Task: estimate the ML-r2SCAN meta-GGA result for hexagonal Te₂NiAl₃ [P6₃/mmc, #194].
Answer: lowest unscreened intraband plasma energy over electric-field directions 1.98 eV

Task: estimate the ML-r2SCAN meta-GGA result for ScCoGa2 [Cmcm].
Answer: lowest unscreened intraband plasma energy over electric-field directions 3.70 eV